Estimated by a model fitted to DFT

diamond-cubic Ge (Fd-3m), complex of a Nb atom occupying a Ge site and Te in place of one Ge atom | ML-estimated HSE06 | binding energy of the complex formed via Nb_Ge(-1) + Te_Ge(+2) → Nb_Ge–Te_Ge(+1): 1.21 eV
h-BN (P63/mmc), substitutional Sc on the B sublattice next to a Cr atom at an interstitial site | estimated HSE06 | binding energy (positive if they attract) (Fermi level at the valence band's top): 0.84 eV
molybdenite (MoS2) (P63/mmc), gallium replacing a molybdenum atom paired with silicon replacing a sulfur atom | ML-HSE06 | binding energy (positive if they attract) (Ga_Mo(-2) + Si_S(-1) → Ga_Mo–Si_S(-3)): 0.07 eV
c-In2O3, complex of tantalum at an indium site and substitutional tungsten on the indium sublattice | ML-estimated HSE06 | binding energy of the complex formed via Ta_In(+2) + W_In(+3) → Ta_In–W_In(+5): -1.73 eV